Machine-learning estimates, not calculations

1. Fm-3m Pd (100) covered by P-3m1 Co2AlSi2 (11-20): estimated r2SCAN+rVV10 work of separation W_sep 4.07 J/m2
2. Pnma SrCaSi (001) covered by Fm-3m Rh (111): estimated r2SCAN+rVV10 (remark: this method failed a lab check: work of separation) work of separation W_sep 2.93 J/m2
3. P63/mmc Ru(0001) on C2/m MgV2O6(001): estimated r2SCAN+rVV10 (remark: this method failed a lab check: work of separation) work of separation W_sep 1.35 J/m2
4. P4/mbm Ta3B2 (100) covered by I4/mcm W5Si3 (101): estimated r2SCAN+rVV10 work of separation W_sep 5.07 J/m2
5. Pm-3m TmIn3(100) on P4/mbm RbAlF4(001): estimated r2SCAN+rVV10 (remark: this method failed a lab check: work of separation) work of separation W_sep 0.27 J/m2
6. Cmcm V2B3(010) on I-42m Cu2CdGeTe4(001): estimated r2SCAN+rVV10 (remark: this method failed a lab check: work of separation) work of separation W_sep 2.13 J/m2
7. Im-3m V (110) covered by Pm-3m SrHg (111): estimated r2SCAN+rVV10 work of separation W_sep 2.14 J/m2
8. F-43m BeTe (110) covered by R-3m KYS2 (10-14): estimated r2SCAN+rVV10 work of separation W_sep 0.47 J/m2
9. P6_3mc AlN (10-10) covered by P4_2/mnm SnO2 (110): estimated r2SCAN+rVV10 work of separation W_sep 1.82 J/m2
10. I-42m Cu2HgGeS4 (110) covered by Pm-3m HfRu (100): estimated r2SCAN+rVV10 (remark: this method failed a lab check: work of separation) work of separation W_sep 3.16 J/m2
11. Pm-3n Nb3Sn (111) covered by Fm-3m Cu (111): estimated r2SCAN+rVV10 work of separation W_sep 3.21 J/m2
12. I4/mmm MoSi2 (110) covered by P4/mmm MnIr (112): estimated r2SCAN+rVV10 work of separation W_sep 4 J/m2
13. Ibam Ti6Ge5(010) on Im-3m Li(100): estimated r2SCAN+rVV10 work of separation W_sep 1.88 J/m2
14. P6_3mc BeO (10-10) covered by Cmcm TlI (010): estimated r2SCAN+rVV10 work of separation W_sep 0.46 J/m2
15. Pm-3m Ti3InN (100) covered by Pm-3m TiRe (100): estimated r2SCAN+rVV10 work of separation W_sep 5.28 J/m2
16. F-43m GaP (110) covered by P-6m2 ZrTe (10-10): estimated r2SCAN+rVV10 (remark: this method failed a lab check: work of separation) work of separation W_sep 0.38 J/m2